None of the values below was calculated or measured; each is a machine-learned estimate of what the named method would yield. Some random noise has been added.

Applied to Ba on Si's site next to interstitial Mo in diamond cubic Si (Fd-3m), ML-DFT-HSE06 gives the binding energy E_b for neutral pair from neutral constituents (positive = bound) as 2.7 eV.
Density functional theory with ML-DFT-HSE06 puts the binding energy (positive if they attract) (between neutral defects) for Ni on Si's site next to interstitial Al in zinc-blende SiGe (F-43m, an ordered alloy) at 2.23 eV.
The predicted trap binding energy (last interstitial only, all species neutral, positive if trapped) for the nickel interstitial added to a single Mg3V defect in diamond-cubic germanium, using ML-DFT-HSE06, is 1.33 eV.
The ML-DFT-HSE06 number for the binding energy of the complex (neutral defects, > 0 is attractive) of a H_Ge-Zn_Ge pair in zinc-blende SiGe (an ordered alloy) is 1.2 eV.
The incremental interstitial binding energy for the zinc interstitial trapped by the Se2V complex in Si-I (remark: all defects neutral), according to ML-DFT-HSE06, is about 3.9 eV.
Based on ML-DFT-HSE06, the incremental interstitial binding energy for a single titanium interstitial attached to the Bi4V complex in diamond-cubic Ge (Fd-3m, no. 227) (remark: all defects neutral) is estimated at about 0.7 eV.
At the ML-DFT-HSE06 level, the binding energy of the complex (neutral pair from neutral constituents, energy cost of separating the pair) for the Fe-Ta pair (Fe_Ge–Ta_i) in α-germanium is 2.4 eV.
Applied to a pair made of an interstitial nickel atom and a substitutional carbon dopant in diamond-cubic germanium (No. 227), ML-DFT-HSE06 gives the Eb for neutral pair from neutral constituents (energy released on pairing) as 0.16 eV.
The E_b (neutral defects, > 0 is attractive) obtained with ML-DFT-HSE06 for a nitrogen–palladium defect pair (N_{Ge}–Pd_{Ge}) in diamond-cubic Ge is about 1.48 eV.
ML-DFT-HSE06 puts the attachment energy (one extra neutral interstitial joining a neutral cluster, positive if bound) for the vacancy-dopant cluster In2V in diamond-cubic germanium (Fd-3m) with one zinc atom in an interstitial position attached at 3.0 eV.
